Estimates for ideal, clean interfaces

When a film of Pu2C3-type Y₂C₃(100) on bcc W(110) is calculated with ML-predicted r2SCAN+rVV10, the ideal work of separation is 3.16 J/m^2. We ran ML-predicted r2SCAN+rVV10 on a film of hexagonal NiAs(101̄0) on orthorhombic Sr₂Nb₂O₇(010) (remark: this method failed a lab check: work of separation) and found that its ideal work of separation is 0.31 J/m^2. When a film of L12 Ni₃Si(111) on hexagonal BaAgSb(0001) is calculated with ML-predicted r2SCAN+rVV10 (remark: this method failed a lab check: work of separation), the ideal work of separation is 0.92 J/m^2. When Pm-3n Mo3Si(100) on Fm-3m LaBi(100) is calculated with ML-predicted r2SCAN+rVV10, the ideal work of separation is 2.32 J/m^2. When a film of tetragonal Ba₃SiO₅(112) on orthorhombic Sc₂S₃(001) is calculated with ML-predicted r2SCAN+rVV10, the ideal work of separation is 0.7 J/m^2. We ran ML-predicted r2SCAN+rVV10 on R-3m Y2C(10-14) on P6/mmm YSi2(10-10) and found that its ideal work of separation is 2.4 J/m^2. We ran ML-predicted r2SCAN+rVV10 on P4/mmm FePt(100) on I-42d AgGaTe2(110) (remark: this method failed a lab check: work of separation) and found that its ideal work of separation is 1.95 J/m^2. When a film of tetragonal SnO(001) on kesterite Cu₂ZnSnS₄(001) is calculated with ML-predicted r2SCAN+rVV10, the ideal work of separation is 0.66 J/m^2. We ran ML-predicted r2SCAN+rVV10 on a film of cubic Ir(111) on marcasite-type CuSe₂(001) and found that its ideal work of separation is 2.45 J/m^2. When a film of tetragonal FePt(101) on C40 TaGe₂(101̄1) is calculated with ML-predicted r2SCAN+rVV10, the ideal work of separation is 3.22 J/m^2. We ran ML-predicted r2SCAN+rVV10 on a Sr(001)/Ti-terminated Ti₃AlC₂(0001) stack (remark: this method has passed no lab check, and failed one on pairs that react) and found that its ideal work of separation is 1.6 J/m^2. We ran ML-predicted r2SCAN+rVV10 on a film of hexagonal Cd(0001) on fcc Al(110) and found that its ideal work of separation is 1.16 J/m^2. We ran ML-predicted r2SCAN+rVV10 on a film of TiSi₂(001) (Fddd) on L12 ThRh₃(100) and found that its ideal work of separation is 5.31 J/m^2. We ran ML-predicted r2SCAN+rVV10 on a film of tetragonal TaO₂(110) on trigonal SrZn₂P₂(0001) (remark: this method failed a lab check: work of separation) and found that its ideal work of separation is 1.05 J/m^2. When I-42m V3S(110) on I41/amd MoB(001) is calculated with ML-predicted r2SCAN+rVV10, the ideal work of separation is 4.15 J/m^2. When a film of cubic ScSb(100) on orthorhombic PdSi(101) is calculated with ML-predicted r2SCAN+rVV10, the ideal work of separation is 1.69 J/m^2.